Calculated results with some random noise added

With approximate HSE06, we obtain for Mg on Al's site next to Zr on Al's site in α-Al2O3 a fixed-charge binding energy for Mg_Al(-1) + Zr_Al(0) → Mg_Al–Zr_Al(-1) of 0.14 eV.